{"formula": "Ag2GeS3(110)/CaPdF6(01-12) heterojunction", "xc": "ML-r²SCAN+rVV10 with HSE06 band edges", "valence band offset (Ag2GeS3 relative to CaPdF6) [eV]": 3.3}
{"formula": "orthorhombic RbLaCdSnS6 (001)", "sg": "Pmmn", "xc": "ML-r2SCAN", "ionization potential (IP) [eV]": 4.1}
{"formula": "tetragonal Pa2Ge (protactinium germanide)", "sg": "I4/mcm", "case": "(211) slab", "xc": "ML-r2SCAN", "work function φ [eV]": 3.5}
{"formula": "orthorhombic Na2BaNb2O7 (sodium barium niobium oxide)", "sg": "Imm2", "xc": "ML-r2SCAN", "electron effective mass m* [m_0]": 0.8}
{"formula": "orthorhombic HfTa4Ru intermetallic", "sg": "Cmcm", "xc": "ML-r2SCAN", "intraband plasma frequency [eV]": 4.9}
{"formula": "monoclinic IrSbP", "sg": "P2_1/c", "xc": "ML-r2SCAN", "static εr": 25}
{"formula": "monoclinic TiSi2N4", "sg": "P2_1/m", "xc": "ML-r²SCAN+rVV10", "electron effective mass m* [m_0]": 2.0}
{"formula": "a-SiO2/(Ta,V)Ox/a-HfO2 (Ta:V = 50:50 in the interlayer)", "xc": "ML-r2SCAN", "remark": "a learned potential made the glass; this method failed a lab check; the HfO2 is largely crystalline", "ΔVt [V]": -0.29}